Machine-learning estimates for real and hypothetical materials (not calculations).

With ML-r2SCAN, we obtain for a neutral vacancy on the silicon sublattice (VSi) in orthorhombic GaScSi [Cmcm, #63] (Si-rich regime) a defect formation energy of 1.2 eV.
With ML-r2SCAN and r2SCAN+rVV10, we obtain for MgSb2Se4 [R-3m] a low-frequency dielectric constant of 69.
With ML-HSE06+SOC, we obtain for the In0.1875Ga0.8125As0.3125Sb0.6875–AlSb0.8125As0.1875 heterointerface, strained to InP0.5625Sb0.4375 (001) (remark: this method failed a lab check) a valence band lineup (In0.1875Ga0.8125As0.3125Sb0.6875 measured from AlAs0.1875Sb0.8125) of 0.4 eV.
Calculations on rhombohedral RhFeSr3O6 [R-3c, #167] with ML-r2SCAN+U yield a ΔE_f of -2.4 eV per atom.
With ML-r2SCAN, we obtain for rhombohedral Sc2Si3Rh3 [R3m, #160] a mean linear CTE at 300 K of 9 ×10⁻⁶ K⁻¹.
With ML-RPBE, we obtain for the (012) surface plane of triclinic Al4ZnAs4S [P-1, #2] a nitrogen adsorption energy calculated with the RPBE functional of 1.0 eV.
With ML-r2SCAN, we obtain for the (001) surface plane of monoclinic ZnSe2O7 [P2_1/c, #14] a VBM depth below vacuum of 8.7 eV.
With an ML model of a dielectric-dependent hybrid+SOC, we obtain for the β-Al1.5In0.25Ga0.25O3–β-Ga0.75Al1.25O3 heterointerface, strained to β-Al0.25In0.25Ga1.5O3 (010) (remark: this method failed a lab check) a valence band lineup (β-Al1.5In0.25Ga0.25O3 measured from β-Al1.25Ga0.75O3) of -0.1 eV.
Calculations on amorphous La2O3–Nb2O5–HfO2 (39 mol% La2O3, 30.5 mol% Nb2O5, 30.5 mol% HfO2) with ML-r2SCAN (remark: a learned potential made the glass) yield an ε(0) of 22.
With ML-r2SCAN, we obtain for Rh5Ga2P [P3212] an estimated band gap of 0.0 eV.
With ML-r2SCAN, we obtain for Ho2PtP3 [Fmmm] (remark: 4f levels left out) an estimated band gap of 0.0 eV.
With ML-r2SCAN+rVV10, we obtain for monoclinic Pb12PdIn3Mg4 [Cm, #8] a shear modulus G of 9 GPa.
With ML-r2SCAN+rVV10, we obtain for the 1L-MoSSe (S side down)/Tl(10-10) interface a rigid work of separation of 0.5 J m⁻².
Calculations on the (103) surface plane of tetragonal TcCr5Nb3Ti [I4/mmm, #139] with ML-r2SCAN yield an E_ads(N) from r2SCAN of -2.7 eV.
With ML-r2SCAN, we obtain for the (11-1) surface plane of monoclinic RhCu2O2F [C2/m, #12] a VBM depth below vacuum of 5.4 eV.
Calculations on cubic MnO(100) grown on trigonal SiO2(10-11), coincidence cell 2 with ML-r2SCAN+rVV10 with HSE06 band edges yield a valence band lineup (MnO measured from SiO2) of 2.8 eV.
Calculations on orthorhombic MgCu2SiSe4 [Pmn2_1, #31] with ML-r2SCAN yield a lattice contribution to the thermal conductivity at 300 K (directional average, single isotope per element, r2SCAN + BTE) of 4 W m⁻¹ K⁻¹.
Calculations on a neutral vacancy on the hafnium sublattice (VHf) in orthorhombic Hf3TeO8 [Pca2_1, #29] (Hf-rich regime) with ML-r2SCAN yield a defect formation energy of 12.8 eV.
Calculations on K2Sr8Bi4Se3 [Pnma] with ML-HSE06 yield an estimated band gap of 1.3 eV.
With ML-r2SCAN, we obtain for rhombohedral Zn2ZrHfF12 [R-3m, #166] (temperature: 300 K) a lattice thermal conductivity without isotope scattering of 1.8 W m⁻¹ K⁻¹.
With ML-r2SCAN, we obtain for the (001) surface plane of tetragonal AlAg4Ba [P-4m2, #115] a work function φ of 2.2 eV.
With ML-r2SCAN, we obtain for the (001) surface plane of tetragonal Fe3NiV4 [P-4m2, #115] a surface energy γ of 2.6 J m⁻².
Calculations on trigonal Sn2Zr2C [P-3m1, #164] with ML-r2SCAN yield a Drude plasma energy ħΩ_p of 5.0 eV.
With ML-r2SCAN with HSE06 band edges, we obtain for ZnTe(110) with a MgGa2 overlayer (remark: this method failed a lab check) an n-type Schottky barrier of 1.0 eV.
With ML-HSE06+SOC, we obtain for the Cd0.375Mg0.625S0.1875Te0.8125–CdTe heterointerface, strained to MgTe (110) (remark: this method failed a lab check) a conduction band lineup (CdTe measured from Cd0.375Mg0.625S0.1875Te0.8125) of -0.2 eV.
Calculations on triclinic Si18H12La2O14 [P-1, #2] with ML-r2SCAN+rVV10 yield an effective mass of holes of 1.9 mₑ.
Calculations on Ni4PdSn [C2/m] with ML-r2SCAN yield a Drude plasma energy ħΩ_p of 4.6 eV.
Calculations on orthorhombic PbZr2Si3 [Pmmn, #59] with ML-r2SCAN yield a ΔE_f of -0.5 eV per atom.
With ML-r2SCAN+rVV10, we obtain for ZnCu3S4 [Pmc21] a ΔE_f of -0.4 eV per atom.
Calculations on rhombohedral Pu3NbRb3S8 [R-3m, #166] with ML-r2SCAN+rVV10 yield an estimated band gap of 0.0 eV.
Calculations on monoclinic GaPd6Sr2Si [C2/m, #12] with ML-r2SCAN yield an estimated band gap of 0.0 eV.
With ML-r2SCAN, we obtain for the (210) surface of K2CrO4 [Pnma] an E_ads(H) from r2SCAN of -0.4 eV.